ML-PBEsol gives BaNaSr$_3$Al$_3$N$_6$ (P$\bar{1}$, no. 2) a shear elastic modulus of 46.1 GPa.

ML-r2SCAN gives Rb$_2$HgGeHF$_{10}$ (P1, no. 1) a shear elastic modulus of 7.9 GPa.